Estimates from a network trained on simulations for real and hypothetical materials.

| Formula | Symmetry | Theory | Hole mass [m_e] |
|---|---|---|---|
| MnZn4S5 | #8 | ML-r²SCAN | 1.6 |